Values estimated by a neural network for real and hypothetical materials (not calculations).

| compound | symmetry | case | theory | remark | result |
|---|---|---|---|---|---|
| Cu2HgSiSe4 | Pmn21 | Ti on Hg's site, in the growth that favours it most | ML-r2SCAN with HSE06 band edges | further charges may be stable | formation energy with the Fermi level at midgap 1.2 eV |
| Ra3CuGeO7 | No. 173 | radium-on-copper antisite (RaCu), growth conditions most conducive to defect formation | ML-r2SCAN with HSE06 band edges | further charges may be stable | formation energy with the Fermi level at midgap 3.7 eV |
| SiC3 | P63mc | interstitial Ag | an ML model of the study of a defect (r2SCAN, against HSE06's band edges) | further charges may be stable | defect formation energy E_f (EF at midgap, most favorable chemical potentials) 3.1 eV |
| CsWO3F | P-6 | Cs vacancy | an ML model of the study of a defect (r2SCAN, against HSE06's band edges) | further charges may be stable | defect formation energy E_f (EF at midgap, most favorable chemical potentials) 0.9 eV |
| MgZnTe2 | No. 115 | tin substituting for tellurium (SnTe) | an ML model of the study of a defect (r2SCAN+rVV10, against HSE06's band edges) | further charges may be stable | defect formation energy E_f (EF at midgap, most favorable chemical potentials) 2.3 eV |
| Hf3O3N2 | No. 63 | tantalum substituting for hafnium (TaHf) | an ML model of the study of a defect (r2SCAN, against HSE06's band edges) | further charges may be stable | defect formation energy E_f (EF at midgap, most favorable chemical potentials) 0.8 eV |
| Ca3C3Se | No. 1 | terbium substituting for calcium (TbCa), growth conditions most conducive to defect formation | ML-r2SCAN with HSE06 band edges | further charges may be stable | formation energy with the Fermi level at midgap 0.1 eV |
| ZrTaZnN3O2F4 | P63/m | P on N's site, in the growth that favours it most | ML-r2SCAN with HSE06 band edges | further charges may be stable | formation energy with the Fermi level at midgap 3.8 eV |
| BaV3NS4 | No. 4 | carbon substituting for nitrogen (C(N)), growth conditions most conducive to defect formation | ML-r2SCAN with HSE06 band edges | further charges may be stable | formation energy with the Fermi level at midgap 0.9 eV |
| TiO2 | No. 61 | vanadium substituting for titanium | an ML model of the study of a defect (r2SCAN, against HSE06's band edges) | further charges may be stable | defect formation energy E_f (EF at midgap, most favorable chemical potentials) -0.3 eV |
| MgGeO3 | Cmcm | Li on Mg's site, in the growth that favours it most | ML-r2SCAN with HSE06 band edges | further charges may be stable | formation energy with the Fermi level at midgap 0.1 eV |
| NdVO4 | No. 14 | vanadium-on-neodymium antisite, growth conditions most conducive to defect formation | ML-r2SCAN with HSE06 band edges | further charges may be stable | formation energy with the Fermi level at midgap 2.0 eV |